Zr2SiTi5B2 (P6/mmm) by ML-r²SCAN => plasma frequency ω_p 2.9 eV
Ca3LaO4 (C2/m) by ML-HSE => predicted energy band gap 0.0 eV